At the ML-r2SCAN+rVV10 level, the TaCo2Te2 bilayer (remark: this method failed a lab check) shows a separation work of 0.378 J m-2.

At the ML-r2SCAN+rVV10 level, bilayer MgHBr (remark: this method failed a lab check) shows a separation work of 0.219 J m-2.